Properties predicted by machine learning for materials that may not exist.

[ML-r2SCAN with HSE06's shift] amorphous Hf0.52Zr0.29Sr0.13Ti0.06O1.87 (remark: a learned potential made the glass; this method failed a lab check): predicted Tauc gap energy ET = 4.74 eV
[ML-DFT (r2SCAN)] monoclinic Y3Rh2In4 [C2/m]: bulk modulus B0 = 82 GPa
[ML-r2SCAN+U] trigonal Li6Mg2AlO3F7 [P3m1]: predicted band gap = 4.61 eV
[ML-r2SCAN+rVV10 with HSE06 band edges] F-43m AlAs(110) on P21/c SrBiO3(10-1): valence band offset ΔEv (positive if lower in SrBiO3) = 0.27 eV
[ML-DFT (r2SCAN)] triclinic Au2Te2Se [P-1]: intrinsic resistivity at 300 K = 87 micro-ohm cm
[ML-r2SCAN+rVV10] L12-ordered CuAu3(111)/anti-K2NiF4-type Ca4Bi2O(001) interface (remark: this method failed a lab check): work of separation = 1.28 J m⁻²
[ML-DFT (r2SCAN)] tetragonal Ta13Co3 [P4/mmm], (001) facet: surface energy γ = 2.76 J m⁻²
[ML-r2SCAN+rVV10] monoclinic RbKAs2S4 [C2]: CBM effective mass = 0.79 mₑ
[ML-r2SCAN with HSE06 band edges] MgB9N [R-3m], interstitial Zn, in the growth that favours it most (remark: further charges may be stable): formation energy (EF = Eg/2) = 3.37 eV
[ML-DFT (r2SCAN)] orthorhombic Dy3Cu4Ge4 [Immm]: intrinsic resistivity at 300 K = 20.9 micro-ohm cm
[ML-r2SCAN+rVV10] cubic BaTe(100)/cubic Ge(110) interface, fit 2 (remark: this method failed a lab check): work of separation = 0.51 J m⁻²
[ML-DFT (r2SCAN)] interface between FeSi3 and amorphous SiO2 (remark: a learned potential made the glass; this method failed a lab check): gate electrode EWF = 4.34 eV
[ML-r2SCAN+rVV10] Fm-3m Au(110) on Fm-3m SrO(100) (remark: this method failed a lab check): work of separation = 1.03 J m⁻²
[ML-hybrid DFT (HSE06)] monoclinic Mg4Zn7O11 [Cc], (001) facet, from the bulk band edges: ionisation energy = 6.98 eV
[ML-DFT (r2SCAN)] monoclinic Zn5Te4Se [P21/m], temperature: 300: lattice contribution to the thermal conductivity at 300 K (directional average, single isotope per element, r2SCAN + BTE) = 6.6 W m⁻¹ K⁻¹
[ML-HSE06 on a learned potential's paths] Cu2BeSiSe4 [Pmn21], Cu migration by the vacancy mechanism, charge: 1, path: the easiest: barrier height for migration = 0.73 eV
[ML-r2SCAN with HSE06 band edges] Nb3Ir/GaN(000-1) interface (remark: this method failed a lab check): electron barrier height = 0.92 eV
[ML-DFT (r2SCAN)] amorphous indium magnesium hafnium oxynitride (In0.53Mg0.31Hf0.16O0.64N0.523) (remark: a learned potential made the glass): total dielectric constant (electronic + ionic) = 17.6
[ML-r2SCAN+rVV10] amorphous Te0.65Ga0.18V0.12S0.05 (remark: a learned potential made the glass): Young's modulus = 25.2 GPa
[ML-DFT (r2SCAN)] interface between crystalline Hf3TaN4 and amorphous ZrO2, interfacial oxygen 7 nm⁻² (remark: a learned potential made the glass; this method failed a lab check): gate electrode EWF = 3.97 eV
[ML-r2SCAN with hybrid band edges] interface between amorphous La0.7Ga0.3O1.5 and 1L WS2 (remark: a learned potential made the glass; this method failed a lab check): conduction band offset ΔEc (positive if lower in WS2) = 2.99 eV
[ML-r2SCAN+U] orthorhombic KSbF4 [Pmmn], at 300 K: isotopically pure lattice thermal conductivity = 0.85 W m⁻¹ K⁻¹
[ML-DFT (r2SCAN)] trigonal ZnGaAs3 [P31c]: lattice contribution to the thermal conductivity at 300 K (directional average, single isotope per element, r2SCAN + BTE) = 6.6 W m⁻¹ K⁻¹
[ML-DFT (r2SCAN)] La4AgO7 [C2/m]: shear modulus G = 50 GPa
[ML-DFT (r2SCAN)] cubic Ti2CuRu [Fm-3m]: predicted band gap = 0.00 eV
[ML-DFT (r2SCAN)] Ag2Y2Ge [I41/amd], (118) surface: E_vac − EF = 3.51 eV
[ML-DFT (r2SCAN)] monoclinic K2Sr4Sc2Ta2ON8 [P21/c]: shear modulus G = 34.6 GPa
[ML-DFT (r2SCAN)] La2NiO5 [Cm], (100) surface: surface energy γ = 0.83 J m⁻²
[ML-DFT (r2SCAN)] interface between IrMo and amorphous ZrO2 (remark: a learned potential made the glass): unrelaxed W_sep = 2.97 J m⁻²
[ML-hybrid DFT (HSE06)] trigonal Pb5Bi2Te8 [P-3m1], (0001) facet, from the bulk band edges: ionisation energy = 5.29 eV
[ML-DFT (r2SCAN)] orthorhombic SrHf2O5 [Amm2], Sr/O site exchange, charge: 0: formation energy of a pair of neighbouring anti-site defects = 8.42 eV
[ML-DFT (r2SCAN)] SiO2/HfO2 (amorphous, oxide dipole layer with Pa/Ti = 75/25) (remark: a learned potential made the glass; this method failed a lab check; the HfO2 is largely crystalline): threshold voltage shift = -0.179 V